Learned estimates of DFT results for possibly hypothetical materials (not calculations):

crystal	space group	functional	work function [eV]
Au1 Hf3 Ru4(112)	P4/mmm	ML-r2SCAN	4.4